Estimated by a model fitted to DFT

At the ML-estimated r2SCAN+rVV10 level, the SrTl (100) [Pm3̄m]/SrNb₄O₆ (001) [P4/mmm] interface shows a work of interfacial separation of 2.4 J m-2.
According to ML-estimated r2SCAN+rVV10, the Pd₁₃Te₃ (111) [Fd3̄m]/BaMg₂P₂ (0001) [P3̄m1] interface (remark: this method failed a lab check: work of separation) has a work of interfacial separation of 2.5 J m-2.
According to ML-estimated r2SCAN+rVV10, the RuB₂ (110) [Pmmn]/Hf (0001) [P6₃/mmc] interface has a work of interfacial separation of 5.5 J m-2.
According to ML-estimated r2SCAN+rVV10, the LiBr (100) [Fm3̄m]/ZnIn₂Se₄ (100) [I4̄] interface has a work of interfacial separation of 0.1 J m-2.